We used a machine-learned model to estimate what the named method would give for every value below; these are not calculations or measurements. Some random noise has been added.

Result for the 1NN complex of Bi at a site normally held by S with the Sb_S substitutional defect in monolayer MoS2, ML-predicted HSE06 level, binding energy (separated minus paired, all defects neutral): 0.1 eV.
As for a substitutional Te atom at the interface of Si(001) with an overlayer of TiIr3 (remark: an idealized interface), the segregation energy (minimum dopant energy over interface sites minus its energy within the semiconductor) with ML-predicted r2SCAN comes out at about -1.8 eV.
We consider the nearest-neighbour pair of Zn substituting for B and substitutional Bi on the B site in BN (P63/mmc), for which the ML-predicted HSE06 neutral-state binding energy is about 4.58 eV.
For Mo(110)/zircon-type ScPO4(100) with Zr at 0.18 monolayer coverage between film and substrate (remark: not checked against measurements), the impurity-modified work of separation expected from ML-predicted r2SCAN is 0.58 J/m².
Turning to the HfGa3/Si(110) heterointerface hosting substitutional P (remark: an idealized interface), the ML-predicted r2SCAN best-site segregation energy amounts to -0.8 eV.
With ML-predicted r2SCAN, the segregation energy (minimum dopant energy over interface sites minus its energy within the semiconductor) for amorphous AlO1.29N0.14 on Si(001) with Pd at an interstitial site at the interface (remark: an idealized interface; a learned potential made the glass) is -0.2 eV.
For substitutional Sn on the Si site at the WNi4/Si(110) interface (remark: an idealized interface), the best-site segregation energy (interface minus semiconductor interior) expected from ML-predicted r2SCAN is -0.7 eV.
